Machine-learning estimates, not calculations

bixbyite In2O3, As_In-Sc_In complex
functional: ML-predicted HSE06
remark: shallow levels aren't counted
E(+2/0) − E_VBM: 2.31 eV

alpha-quartz GeO2 (space group P3121), I_O substitutional defect paired with Mg occupying one Ge site at nearest-neighbour distance
functional: ML-HSE06
remark: shallow levels aren't counted
transition level above valence band (+1/0): 2.76 eV

2H-WS2 (space group P63/mmc), nearest-neighbor pair of interstitial Mn and Te replacing a S atom
functional: ML-predicted HSE06
neutral-state association energy: -0.04 eV

cubic BN, Si_B substitutional defect immediately neighbouring the As_B substitutional defect
functional: estimated HSE06
remark: shallow levels aren't counted
(+1/-1) level measured from the valence band maximum: 4.88 eV

rock-salt MgO, Cd on the Mg sublattice and Al substituting for Mg on neighbouring sites
functional: ML-estimated HSE06
binding energy associated with Al_Mg(+1) + Cd_Mg(+1) → Al_Mg–Cd_Mg(+2): -0.29 eV

SiGe, ordered as zinc blende (the real alloy is random), complex of N replacing a Ge atom and a K_i interstitial
functional: surrogate HSE06
neutral binding energy: 1.33 eV

Al2O3 (space group C2/m), interstitial Lu atoms carrying total charge +1, θ-phase
functional: ML-predicted r2SCAN
migration enthalpy: 1.64 eV

ZrO2 (space group P21/c), +3 state of interstitially diffusing W, monoclinic
functional: ML-r2SCAN
diffusion barrier: 2.76 eV